Formula	Space group	Functional	Formation enthalpy [eV atom⁻¹]
Sr2Y4InCoAg2	F-43m	ML-B3LYP	-0.19
Ca3P3N7	P2/c	ML-r2SCAN	-1.20